Estimates for ideal, clean interfaces

formula	theory	remark	work of separation [J/m²]
Fd-3m Ti2C(100) on P6/mmm AlB2(10-11)	ML-predicted r2SCAN+rVV10	-	3.13
trigonal La₂O₃ (0001) covered by tetragonal CsN₃ (100)	ML-predicted r2SCAN+rVV10	-	0.51
Fm-3m Co(110) on R3m CsGeI3(11-20)	ML-predicted r2SCAN+rVV10	this method failed a lab check: work of separation	1.55
monoclinic SrNb₂O₆ (010) covered by monoclinic Cu₂SiSe₃ (010)	ML-predicted r2SCAN+rVV10	-	0.74
cubic Ge (100) covered by monoclinic HfSe₃ (101)	ML-predicted r2SCAN+rVV10	-	0.81
rhombohedral CuAlO₂ (01-12) covered by fcc Th (111)	ML-predicted r2SCAN+rVV10	this method failed a lab check: work of separation	1.85
bcc Mo (110) covered by tetragonal WSi₂ (001)	ML-predicted r2SCAN+rVV10	-	4.76
Pm-3m Sc3InN(110) on Im-3m Ir3Ge7(110)	ML-predicted r2SCAN+rVV10	-	2.98
hexagonal HfB₂ (10-11) covered by cubic ZrRu (110)	ML-predicted r2SCAN+rVV10	-	4.48
P-3m1 Co2AlSi2(11-20) on Fm-3m Ir(111)	ML-predicted r2SCAN+rVV10	-	4.6
fcc Al (100) covered by monoclinic TaAs₂ (10-1)	ML-predicted r2SCAN+rVV10	-	1.48
Mg (0001)/corundum-type In₂O₃ (11−20)	ML-predicted r2SCAN+rVV10	this method failed a lab check: a work of adhesion's change between two substrates	2.15
Pnnm InS(100) on Fdd2 Ba3P4(010)	ML-predicted r2SCAN+rVV10	-	0.83
α-Cr₂O₃ (01-12) covered by olivine-type BeAl₂O₄ (101)	ML-predicted r2SCAN+rVV10	-	2.71
C15 LuIr₂ (100) covered by tetragonal NbP (001)	ML-predicted r2SCAN+rVV10	-	4.31
tetragonal TiGa₃ (112) covered by rhombohedral Ti₅Al₂C₃ (0001)	ML-predicted r2SCAN+rVV10	-	3.76
Au (111)/YTaO₄ (010)	ML-predicted r2SCAN+rVV10	this method failed a lab check: a work of adhesion's change between two substrates	0.53
monoclinic TiS₃ (10-1) covered by tetragonal Co₂B (101)	ML-predicted r2SCAN+rVV10	this method failed a lab check: work of separation	1.94
In (101)/TiC (001)	ML-predicted r2SCAN+rVV10	this method has passed no lab check, and failed one on pairs that react	1.45
tetragonal MgH₂ (110) covered by rhombohedral RbLaS₂ (0001)	ML-predicted r2SCAN+rVV10	-	0.22
tetragonal Cu₂CdSiTe₄ (001) covered by trigonal SnS₂ (0001)	ML-predicted r2SCAN+rVV10	-	0.32
tetragonal TaP (103) covered by hexagonal ScB₂ (11-20)	ML-predicted r2SCAN+rVV10	-	2.81
trigonal SrGeTeO₆ (0001) covered by β-Ta₂N (0001)	ML-predicted r2SCAN+rVV10	this method failed a lab check: work of separation	0.6
cubic RbBr (110) covered by hexagonal LaZn₅ (0001)	ML-predicted r2SCAN+rVV10	this method failed a lab check: work of separation	0.48